Estimates for ideal, clean interfaces

{"formula": "MgAu(100)/TaN(11-20) (P-62m) interface", "xc": "ML-estimated r2SCAN+rVV10", "work of separation [J/m²]": 2.45}
{"formula": "MoB(001)/PrOI(001) interface", "xc": "ML-estimated r2SCAN+rVV10", "remark": "this method failed a lab check: work of separation", "work of separation [J/m²]": 0.3}
{"formula": "I4/mcm Cr5B3(101) on I4/mcm CuAl2(110)", "xc": "ML-estimated r2SCAN+rVV10", "work of separation [J/m²]": 3.96}
{"formula": "HfB2(10-11)/LaPt2(110) interface", "xc": "ML-estimated r2SCAN+rVV10", "work of separation [J/m²]": 3.28}